compound & symmetry & system & method & surface energy [J/m²] \\
\hline
TiSn$_{9}$O$_{20}$ & I-4, tetragonal & (100) face & ML-r²SCAN & 1.3 \\
Ba$_{2}$NiRh & R3m, rhombohedral & (0001) face & ML-r2SCAN+rVV10 & 0.2 \\
Ac7LaO16 & Pm & (12-1) surface & ML-r2SCAN+U+rVV10 & 0.9 \\
PaNiAl & F-43m & (331) surface & ML-r²SCAN & 1.6 \\
Hf$_{2}$MnN & Cmcm, orthorhombic & (001) face & ML-r²SCAN & 2.1 \\
Gd$_{13}$O$_{20}$ & I23, cubic & (211) face & ML-r²SCAN & 1.1 \\
Y$_{2}$PZn$_{3}$ & P-3m1, trigonal & (10-13) face & ML-r²SCAN & 1.1 \\
Ti$_{2}$VSi$_{6}$ & C222, orthorhombic & (010) face & ML-r²SCAN & 2.1 \\
Co$_{6}$Ni$_{3}$Mo$_{2}$Pt$_{3}$ & Imm2, orthorhombic & (100) face & ML-r2SCAN+rVV10 & 2.6 \\
Ge$_{19}$S$_{22}$ & Amm2, orthorhombic & (001) face & ML-r2SCAN+rVV10 & 0.2 \\
MgTiF$_{6}$ & Fm-3m, cubic & (110) face & ML-r²SCAN & 0.6 \\
Ag$_{2}$SO$_{4}$ & Fddd, orthorhombic & (110) face & ML-r²SCAN & 0.4 \\
LaFe$_{2}$Al$_{5}$ & Immm, orthorhombic & (011) face & ML-r²SCAN & 1.5 \\
InMoN$_{2}$ & Pnma, orthorhombic & (102) face & ML-r²SCAN & 1.1 \\
SrCu2SiO4 & Pc & (010) surface & ML-r²SCAN & 0.6 \\
Y3Zr3Ge6Bi2B2 & Cmcm & (001) surface & ML-r²SCAN & 0.2 \\
Tl$_{2}$N$_{2}$F & C2/m, monoclinic & (111) face & ML-r²SCAN & 0.1 \\
Zn$_{3}$AsI$_{3}$ & Pmm2, orthorhombic & (100) face & ML-r²SCAN & 0.2 \\
MnIr2Ga2 & P-3m1 & (10-11) surface & ML-r2SCAN+rVV10 & 1.8 \\
ZnAl$_{2}$O$_{4}$ & Fd-3m, cubic & (111) face & ML-r²SCAN & 2.3 \\
Ca$_{2}$InTaO$_{6}$ & C2/m, monoclinic & (20-1) face & ML-r²SCAN & 1.3 \\
Ag$_{16}$Zn$_{8}$ZrSi$_{7}$Se$_{32}$ & I-4, tetragonal & (312) face & ML-r²SCAN & 0.4 \\
Sr2Zn2SnN4 & R-3m & (10-10) surface & ML-r²SCAN & 1.0 \\
Rb$_{2}$ZnCl$_{4}$ & Pnma, orthorhombic & (102) face & ML-r2SCAN+rVV10 & 0.3 \\